Estimated by a model fitted to DFT

TiSi2(010) [Fddd] on LiI(111); ML-r2SCAN+rVV10 (remark: this method failed a lab check: work of separation); work of separation W_sep 0.46 J/m²